Machine-learning estimates, not calculations

cubic KZnF3(110) covered by tetragonal Gd2BiO2(001) / surrogate r²SCAN+rVV10 (remark: this method failed a lab check: work of separation) / work of separation (WoS) 2.07 J m-2
I4/mcm Ta2B(001) on P63/mmc Mo2GaC(0001) / surrogate r²SCAN+rVV10 / work of separation (WoS) 5.79 J m-2
orthorhombic TaB(111) covered by TaN(10-10) [P-6m2] / surrogate r²SCAN+rVV10 / work of separation (WoS) 3.12 J m-2
tetragonal AgAlS2(110) covered by tetragonal CuAu(110) / surrogate r²SCAN+rVV10 (remark: this method failed a lab check: work of separation) / work of separation (WoS) 1.2 J m-2
La-terminated La2SiO5(010) covered by Au(001) / surrogate r²SCAN+rVV10 (remark: this method failed a lab check: a work of adhesion's change between two substrates) / interfacial cleavage energy 0.82 J m-2
hexagonal MnTe(0001) covered by hexagonal Ti2AlC(0001) / surrogate r²SCAN+rVV10 (remark: this method failed a lab check: work of separation) / work of separation (WoS) 2.28 J m-2
P6/mmm FeSn(10-10) on P63/mmc ZrNi3(0001) / surrogate r²SCAN+rVV10 / work of separation (WoS) 3.16 J m-2
Pm-3m TbHg(111) on R-3m B6O(0001) / surrogate r²SCAN+rVV10 (remark: this method failed a lab check: work of separation) / work of separation (WoS) 3.5 J m-2
cubic PrMg(110) covered by cubic Ta(111) / surrogate r²SCAN+rVV10 / work of separation (WoS) 2.81 J m-2
cubic Si(100) covered by tetragonal Cu2ZnGeSe4(101) / surrogate r²SCAN+rVV10 / work of separation (WoS) 1.52 J m-2
Fm-3m MnSe(100) on P63/mmc SrIn2P2(10-10) / surrogate r²SCAN+rVV10 / work of separation (WoS) 0.52 J m-2
tetragonal Ca4Bi2O(001) covered by orthorhombic K2Se3(010) / surrogate r²SCAN+rVV10 / work of separation (WoS) 0.74 J m-2
Pm-3m BaSnO3(100) on Pm-3m Mg3NF3(100) / surrogate r²SCAN+rVV10 / work of separation (WoS) 3.3 J m-2
orthorhombic Ag3Sn(100) covered by orthorhombic ScSi(001) / surrogate r²SCAN+rVV10 / work of separation (WoS) 1.78 J m-2
tetragonal ThOTe(001) covered by hexagonal CuAlO2(10-10) / surrogate r²SCAN+rVV10 / work of separation (WoS) 0.31 J m-2
orthorhombic ScAlN2(110) [wurtzite (10-10)] covered by tetragonal W5Si3(110) / surrogate r²SCAN+rVV10 (remark: this method failed a lab check: work of separation) / work of separation (WoS) 2.53 J m-2